Learned estimates of DFT results for known or invented materials (not first-principles results)

1. amorphous Si0.57Ta0.39Al0.04O2.17: ML-r²SCAN (remark: a learned potential made the glass) estimated gap with tail states 4.0 eV
2. amorphous Ga0.15Si0.09Se0.76: ML-HSE (remark: a learned potential made the glass) estimated gap without tail states 2.1 eV
3. amorphous Si0.53Al0.4Sc0.07O1.77: ML-r²SCAN (remark: a learned potential made the glass) estimated gap with tail states 4.4 eV
4. amorphous Ge15Sb27Si7Te51: ML-HSE (remark: a learned potential made the glass) estimated gap without tail states 1.3 eV
5. amorphous Si0.62Ta0.26Ti0.12O2.13: ML-HSE (remark: a learned potential made the glass) estimated gap with tail states 4.9 eV
6. amorphous Al0.6Sc0.36Sr0.04O1.48: ML-r²SCAN (remark: a learned potential made the glass) estimated gap with tail states 4.2 eV
7. amorphous silicon tantalum aluminum oxynitride (Ta/(Si+Ta+Al) = 0.37, Al/(Si+Ta+Al) = 0.07, N/(N+O) = 0.1): ML-HSE (remark: a learned potential made the glass) estimated gap with tail states 4.1 eV
8. amorphous silicon strontium tantalum oxynitride (Sr/(Si+Sr+Ta) = 0.32, Ta/(Si+Sr+Ta) = 0.27, N/(N+O) = 0.4): ML-HSE (remark: a learned potential made the glass) estimated gap with tail states 3.6 eV
9. 91SiO<sub>2</sub>·5MgO·4TiO<sub>2</sub> glass: ML-r²SCAN (remark: a learned potential made the glass) estimated gap with tail states 3.7 eV
10. amorphous As88Sr9Ta3 oxide: ML-HSE (remark: a learned potential made the glass) estimated gap with tail states 4.3 eV
11. amorphous Ga0.06Ge0.41Si0.11Se0.17S0.25: ML-r2SCAN+D3 (remark: a learned potential made the glass) estimated gap without tail states 1.5 eV
12. amorphous La0.19Se0.81: ML-r2SCAN+D3 (remark: a learned potential made the glass) estimated gap without tail states 1.5 eV
13. amorphous S81Y14Al5 oxide: ML-HSE (remark: a learned potential made the glass) estimated gap with tail states 5.6 eV
14. amorphous Si0.36Y0.26Sr0.26Sc0.12O1.55: ML-HSE (remark: a learned potential made the glass) estimated gap with tail states 5.4 eV
15. amorphous Ge0.09As0.15Sb0.14Se0.62: ML-HSE (remark: a learned potential made the glass) estimated gap without tail states 2.2 eV
16. amorphous Ge0.42Si0.06As0.14Sb0.16Te0.22: ML-HSE (remark: a learned potential made the glass) estimated gap without tail states 1.3 eV
17. amorphous Ge0.07As0.48Se0.4S0.05: ML-HSE (remark: a learned potential made the glass) estimated gap without tail states 2.1 eV
18. amorphous Ta0.6Si0.29Ti0.11O2.3: ML-HSE (remark: a learned potential made the glass) estimated gap with tail states 4.7 eV
19. amorphous Si0.56Al0.44O1.78: ML-HSE (remark: a learned potential made the glass) estimated gap with tail states 5.8 eV
20. amorphous silicon magnesium oxynitride (Mg/(Si+Mg) = 0.11, N/(N+O) = 0.21): ML-HSE (remark: a learned potential made the glass) estimated gap with tail states 4.8 eV
21. amorphous Ga0.09Ge0.17Te0.29Se0.45: ML-r2SCAN+D3 (remark: a learned potential made the glass) estimated gap without tail states 1.3 eV
22. amorphous Ge9V8Se63Te20: ML-r2SCAN+D3 (remark: a learned potential made the glass) estimated gap without tail states 1.3 eV
23. amorphous Ga0.15Ge0.27Te0.28S0.3: ML-r2SCAN+D3 (remark: a learned potential made the glass) estimated gap without tail states 1.4 eV
24. amorphous Ga0.08As0.47S0.45: ML-r2SCAN+D3 (remark: a learned potential made the glass) estimated gap without tail states 1.6 eV